# Values estimated by a neural network for real and hypothetical materials (not first-principles results)

Formula	Space group	Case	Method	Remark	Defect formation energy of the +1 charge state for E_F at the valence band edge [eV]
BaMgAs2O7	P-1	F on O's site, in the growth that favours it most	ML-r2SCAN with HSE06 band edges	further charges may be stable	-1.78
Al2AsP	#115	hydrogen interstitial defect, under the most favorable growth conditions for the defect	ML-r2SCAN with HSE06 band edges	further charges may be stable	0.88
PS3	#2	vacant sulfur site, under the most favorable growth conditions for the defect	ML-r2SCAN+rVV10 with HSE06 band edges	further charges may be stable	0.63
Cd4Te3S	#215	hydrogen interstitial defect, under the most favorable growth conditions for the defect	ML-r2SCAN with HSE06 band edges	further charges may be stable	0.71